Neural-network predictions for known or invented materials (not simulated directly):

[an ML model of the study of adsorption in HSE06 (starting from r2SCAN's structures)] tetragonal Pt4Ge (121) surface (I4/m, #87): HSE06 adsorption energy of HCOO = -0.79 eV
[ML-HSE06 hybrid DFT] cubic MgBe3Te4 (P-43m, #215), Be_i (remark: further charges may be stable): (0/+) defect level above the top of the valence band = 2.06 eV
[ML-r2SCAN meta-GGA] Zr6FeAl2 on AlSb(001): interfacial energy = 0.24 J/m^2
[ML-r2SCAN meta-GGA] TaNb2Al2FeGe2 (Pm): formation energy from the elements = -0.33 eV per atom
[ML-r2SCAN meta-GGA] tetragonal MgPd2Cu (001) surface (I4/mmm, #139): work function Φ = 4.31 eV
[ML-r2SCAN+rVV10] melt-quenched amorphous SrO (remark: a learned potential made the glass): ΔE_form = -2.80 eV per atom
[ML-r2SCAN+U] triclinic Mn2Si4O11 (P-1, #2): hole mass = 15.8 m0
[ML-r2SCAN+rVV10] amorphous Hf49Co27Si24 oxide (remark: a learned potential made the glass): ΔE_form = -3.13 eV per atom
[ML-RPBE] Hf12MnCd12B19 (P3m1), (11-20) surface: RPBE-calculated carbon adsorption energy ΔE_C* = 1.89 eV
[ML-r2SCAN+rVV10 with HSE06 band edges] Imm2 Cu2GeTe3(010) on Pnma Sb2Se3(100) (remark: this method failed a lab check): n-type Schottky barrier height = 0.31 eV
[ML-r2SCAN+rVV10] trigonal Sc6Ti3Zn6Mo9N19 (P3m1, #156): ħω_p = 2.29 eV
[an ML model of a dielectric-dependent hybrid+SOC] SrZrO3/SrTi0.75Ge0.25O3 heterojunction (substrate: YSc0.25In0.75O3(001)) (remark: this method failed a lab check): band offset CBM(SrTi0.75Ge0.25O3) − CBM(SrZrO3) = -1.61 eV
[ML-RPBE] orthorhombic Lu3Ag4Sn4 (001) surface (Immm, #71): RPBE-calculated sulfur adsorption energy ΔE_S* = -2.15 eV
[ML-r2SCAN meta-GGA] DyTi4B4 (P42/nmc): ħω_p = 2.66 eV
[ML-r2SCAN+rVV10 with HSE06 band edges] InSe(0001) (P-6m2)/TaRuSb(110) (F-43m): band offset VBM(InSe) − VBM(TaRuSb) = -0.38 eV
[ML-r2SCAN+rVV10] melt-quenched amorphous Zr0.63La0.37O1.56N0.17 (remark: a learned potential made the glass): density = 5.77 g/cm3